Estimates, from a fitted model

For each compound: ML-estimated shear modulus [GPa]; ML-estimated Debye temperature [K]; ML-estimated formation enthalpy [eV per atom]
AlNaGe₃O₈ is 37.9 450 -2.3
FeMoPt (#194) is 114 380 -0.20
O₀.₉Sb₀.₁ is 11.8 240 -0.16
Ti₃SiGe₂ is 87 530 -0.72
Cu₉Tb₃Sm₂As₇ is 46.6 280 -0.78
Ir₀.₈Rh₀.₂ (#194) is 206 420 -0.01
Fe₀.₉Ni₀.₁ (#229) is 70 430 -0.01
BaCaF4 is 31.0 350 -4.2
Ti₆AlSiGa₄ is 76 450 -0.55
Gd₁.₈₅Y₀.₁₅Al₃.₀₅Ge₃ (#167) is 42.4 310 -0.58
Tl₂BrF₅ is 12.4 160 -1.7
Al₀.₀₈B₀.₉₂P (#216) is 136 900 -0.54
Ti₂Ga₀.₄Al₀.₆N is 114 670 -1.2
Ti₄Ho₂Sr₆O₁₇ is 87 490 -3.5
Sm₁.₀₇Sr₀.₉₃Ni₇ is 48.6 310 -0.21
Pb₂CSe₂O₆ (#62) is 17.6 210 -1.1
Rb₂Ga₀.₃Ge₀.₇Se₃ is 8.3 150 -1.1
Ca0.81Eu0.19ZrO3 is 86 570 -3.7
HfBrFe is 31.5 230 -0.75
Ti₀.₉₂Ir₀.₀₈B₁.₉₇ is 240 1000 -1.0
W₂Mo is 149 400 -0.03
CsNd2Cr5S11 is 39.9 310 -1.4
Pt₂N₂O is 53 280 0.14
Sc₃Ti₂ is 31.6 350 -0.08